{"formula": "SrBi2O4(100)/BeO(10-10) junction", "xc": "ML-r²SCAN+rVV10 with HSE06 band edges", "valence-band edge of the film above that of the substrate [eV]": 1.72}
{"formula": "NaCl(100)/BiSe2(10-1) junction", "xc": "ML-r²SCAN+rVV10 with HSE06 band edges", "valence-band edge of the film above that of the substrate [eV]": -2.36}
{"formula": "CdBr2(0001)/FeSe2(101) junction", "xc": "ML-r²SCAN+rVV10 with HSE06 band edges", "valence-band edge of the film above that of the substrate [eV]": -2.46}
{"formula": "ScAl3N4(010) [wurtzite (11-20)]/InGaP2(100) [zincblende (110)] junction", "xc": "ML-r²SCAN+rVV10 with HSE06 band edges", "valence-band edge of the film above that of the substrate [eV]": -1.76}
{"formula": "SnS2(0001)/SrTe(100) junction", "xc": "ML-r²SCAN+rVV10 with HSE06 band edges", "valence-band edge of the film above that of the substrate [eV]": -2.07}
{"formula": "Ca4Bi2O(001)/LaCuOS(102) junction, coincidence cell 2", "xc": "ML-r²SCAN+rVV10 with HSE06 band edges", "valence-band edge of the film above that of the substrate [eV]": 1.54}
{"formula": "hexagonal CdS(11-20)/BaZnO2(10-10) junction", "xc": "ML-r²SCAN+rVV10 with HSE06 band edges", "valence-band edge of the film above that of the substrate [eV]": 0.18}
{"formula": "KF(100)/AlAs(110) junction", "xc": "ML-r²SCAN+rVV10 with HSE06 band edges", "valence-band edge of the film above that of the substrate [eV]": -4.02}
{"formula": "Fm-3m CrN(100) on F-43m InP(110)", "xc": "ML-r²SCAN+rVV10 with HSE06 band edges", "valence-band edge of the film above that of the substrate [eV]": 0.10}
{"formula": "GeSe(100)/La2Zr2O7(110) junction", "xc": "ML-r²SCAN+rVV10 with HSE06 band edges", "valence-band edge of the film above that of the substrate [eV]": 2.95}
{"formula": "P4/nmm BaHI(001) on R-3m B6As(10-11)", "xc": "ML-r²SCAN+rVV10 with HSE06 band edges", "valence-band edge of the film above that of the substrate [eV]": -0.02}
{"formula": "NdSF(001)/AgGaSe2(110) junction", "xc": "ML-r²SCAN+rVV10 with HSE06 band edges", "remark": "4f levels left out", "valence-band edge of the film above that of the substrate [eV]": -1.38}
{"formula": "Fd-3m Si(111) on I4/mmm Ba4Sb2O(001)", "xc": "ML-r²SCAN+rVV10 with HSE06 band edges", "valence-band edge of the film above that of the substrate [eV]": 0.07}
{"formula": "HfGeO4(112)/LuN(100) junction", "xc": "ML-r²SCAN+rVV10 with HSE06 band edges", "valence-band edge of the film above that of the substrate [eV]": -3.12}
{"formula": "MgSe2(100)/Rb2Se(110) junction", "xc": "ML-r²SCAN+rVV10 with HSE06 band edges", "valence-band edge of the film above that of the substrate [eV]": -0.03}
{"formula": "SrZn2P2(0001)/cubic C(111) junction", "xc": "ML-r²SCAN+rVV10 with HSE06 band edges", "valence-band edge of the film above that of the substrate [eV]": 0.51}
{"formula": "HfSe3(001)/MgPSe3(0001) junction", "xc": "ML-r²SCAN+rVV10 with HSE06 band edges", "valence-band edge of the film above that of the substrate [eV]": 0.87}
{"formula": "LuNbO4(010)/HfS2(0001) junction", "xc": "ML-r²SCAN+rVV10 with HSE06 band edges", "valence-band edge of the film above that of the substrate [eV]": -1.70}
{"formula": "Li3NbO4(100)/AgGaS2(101) junction", "xc": "ML-r²SCAN+rVV10 with HSE06 band edges", "valence-band edge of the film above that of the substrate [eV]": -2.28}
{"formula": "Ag2BaGeS4(001)/cubic GeTe(111) junction", "xc": "ML-r²SCAN+rVV10 with HSE06 band edges", "valence-band edge of the film above that of the substrate [eV]": -1.11}
{"formula": "PbZrO3(100)/Sb2Te3(0001) junction", "xc": "ML-r²SCAN+rVV10 with HSE06 band edges", "valence-band edge of the film above that of the substrate [eV]": -0.92}
{"formula": "tetragonal GeO2(100)/rhombohedral Ga2O3(01-12) junction", "xc": "ML-r²SCAN+rVV10 with HSE06 band edges", "valence-band edge of the film above that of the substrate [eV]": 0.45}
{"formula": "BeF2(10-10)/CuAlTe2(110) junction", "xc": "ML-r²SCAN+rVV10 with HSE06 band edges", "valence-band edge of the film above that of the substrate [eV]": -6.64}
{"formula": "NaBr(110)/AlF3(01-12) junction", "xc": "ML-r²SCAN+rVV10 with HSE06 band edges", "valence-band edge of the film above that of the substrate [eV]": 4.83}
{"formula": "BaSnO3(100)/Cu2ZnSnSe4(100) junction", "xc": "ML-r²SCAN+rVV10 with HSE06 band edges", "valence-band edge of the film above that of the substrate [eV]": -1.48}
{"formula": "Y2O3(110)/BaCu2O2(001) junction", "xc": "ML-r²SCAN+rVV10 with HSE06 band edges", "valence-band edge of the film above that of the substrate [eV]": -1.78}
{"formula": "BaO2(001)/Si(110) junction, coincidence cell 3", "xc": "ML-r²SCAN+rVV10 with HSE06 band edges", "valence-band edge of the film above that of the substrate [eV]": -0.62}
{"formula": "BaNiO3(10-10)/MgSb2O6(100) junction", "xc": "ML-r²SCAN+rVV10 with HSE06 band edges", "valence-band edge of the film above that of the substrate [eV]": 1.93}
{"formula": "hexagonal Si3N4(10-10)/rhombohedral CuAlO2(11-20) junction, coincidence cell 2", "xc": "ML-r²SCAN+rVV10 with HSE06 band edges", "valence-band edge of the film above that of the substrate [eV]": -0.56}
{"formula": "P-3m1 HfS2(0001) on F-43m ZrCoBi(110)", "xc": "ML-r²SCAN+rVV10 with HSE06 band edges", "valence-band edge of the film above that of the substrate [eV]": -0.94}
{"formula": "TbN(100)/InSe(0001) (P6_3/mmc) junction", "xc": "ML-r²SCAN+rVV10 with HSE06 band edges", "remark": "4f levels left out", "valence-band edge of the film above that of the substrate [eV]": 1.17}
{"formula": "AgCl(110)/CuGaSe2(110) junction", "xc": "ML-r²SCAN+rVV10 with HSE06 band edges", "valence-band edge of the film above that of the substrate [eV]": -1.27}